Surrogate-model predictions

Calculations on Ag (111)/PtSi (210) with surrogate r²SCAN+rVV10 (remark: this method has passed no lab check, and failed one on pairs that react) yield an interfacial work of separation of 2 J/m^2.
Calculations on tetragonal ZrSiSe (001)/mullite-type Bi2Al4O9 (001) with surrogate r²SCAN+rVV10 (remark: this method failed a lab check: work of separation) yield an interfacial work of separation of 0.3 J/m^2.
Calculations on P6422 TaSi2(10-10) on R-3m RbSmSe2(10-14) with surrogate r²SCAN+rVV10 (remark: this method failed a lab check: work of separation) yield an interfacial work of separation of 1.3 J/m^2.
Calculations on Ni (001)/tungsten carbide-structured TaN (10−10) with surrogate r²SCAN+rVV10 (remark: this method has passed no lab check, and failed one on pairs that react) yield an interfacial work of separation of 3.1 J/m^2.
Calculations on P6/mmm YSi2(10-11) on Cmc21 Bi2SiO5(110) with surrogate r²SCAN+rVV10 (remark: this method failed a lab check: work of separation) yield an interfacial work of separation of 1.3 J/m^2.
With surrogate r²SCAN+rVV10, we obtain for orthorhombic PtGe2 (110)/trigonal SrMg2Bi2 (0001) (remark: this method failed a lab check: work of separation) an interfacial work of separation of 1 J/m^2.
Calculations on P63/mmc Lu(10-10) on Fm-3m AgCl(100) with surrogate r²SCAN+rVV10 (remark: this method failed a lab check: work of separation) yield an interfacial work of separation of 2.6 J/m^2.
With surrogate r²SCAN+rVV10, we obtain for hexagonal AuSn (10-10)/hexagonal NbB2 (10-11) an interfacial work of separation of 1.5 J/m^2.
Calculations on cubic KMgF3 (100)/cubic CeO2 (111) with surrogate r²SCAN+rVV10 yield an interfacial work of separation of 0.6 J/m^2.
Calculations on In(101) on ZnF2(110) (rutile structure) with surrogate r²SCAN+rVV10 (remark: this method failed a lab check: a work of adhesion's change between two substrates) yield an interfacial work of separation of 0.5 J/m^2.
Calculations on I41/a CaMoO4(001) on Pna21 MgSiN2(010) with surrogate r²SCAN+rVV10 yield an interfacial work of separation of 1.9 J/m^2.
With surrogate r²SCAN+rVV10, we obtain for cubic AcH2 (110)/hexagonal Co (0001) an interfacial work of separation of 1.6 J/m^2.